Estimated by a model fitted to DFT

Q: What does ML-r2SCAN+rVV10 give for a Pmmn CuTe(001)/P6/mmm NbB2(0001) stack?
A: The W_sep is 2.07 J/m².

Q: What does ML-r2SCAN+rVV10 give for Fm-3m TiN(100) on Fd-3m Ti2C(110)?
A: The W_sep is 2.25 J/m².

Task: estimate the ML-r2SCAN+rVV10 result for a Cmcm HfTe5(010)/P63/mmc Nb2AlC(0001) stack.
Answer: W_sep 2.18 J/m²

Q: What does ML-r2SCAN+rVV10 give for Pm-3m NbIr3(110) on P63/mmc Cd(10-10)?
A: The W_sep is 3.56 J/m².